Estimates, from a fitted model

Columns: ML-estimated thermal conductivity [W/(m K)]; ML-estimated volume per atom [Å^3]
Rb₂ZrSn₂Se₃S₄ = 0.75 29.1
NaAgTe = 0.61 25.6
Mg₂Sn₀.₅Si₀.₅ = 4.1 23.5
VPdSb = 3.4 18.31
NaLiSb₂S₄ = 1.2 22.7
SnMgRe9As23 = 4.3 18.08
Pr₃MgSb₅ = 8.0 27.9
HoHSe = 4.5 16.67
Rh₃Ga₅O₁₂ = 6.6 10.37
Pd₂SeO₄ = 4.5 14.14
BaGa = 4.1 33.1
Sn₀.₉Te₀.₁Cl₂ = 0.66 27.6
BaSiAg₂Se₄ = 0.47 25.8
F₄LiLu₀.₆₂Y₀.₃₈ = 4.1 11.74
Ti8Sn3O = 4.0 16.71
Cu₈SnS₆ [#33] = 1.0 16.83